Values estimated by a neural network for materials that may not exist (not first-principles results)

[ML-r²SCAN] ordered FeAs0.25P0.75 (space group #164): crystal binding energy relative to isolated atoms = 4.2 eV atom⁻¹
[ML-r²SCAN] PdIn3Co4Ca2 (space group #99): crystal binding energy relative to isolated atoms = 3.6 eV atom⁻¹
[ML-r²SCAN+rVV10] RhBa6Sb2 (space group #225): crystal binding energy relative to isolated atoms = 3.6 eV atom⁻¹
[ML-r²SCAN] Cr2PrCu9 (space group R-3m): crystal binding energy relative to isolated atoms = 3.8 eV atom⁻¹
[ML-r²SCAN+rVV10] O17H16N2 (space group #2): crystal binding energy relative to isolated atoms = 3.5 eV atom⁻¹
[ML-r²SCAN] ZrGaN2 (space group #123): crystal binding energy relative to isolated atoms = 5.4 eV atom⁻¹
[ML-r²SCAN] AlIr3Fe4 (space group #11): crystal binding energy relative to isolated atoms = 5.8 eV atom⁻¹
[ML-r²SCAN+rVV10] Bi5InZr2 (space group #139): crystal binding energy relative to isolated atoms = 3.7 eV atom⁻¹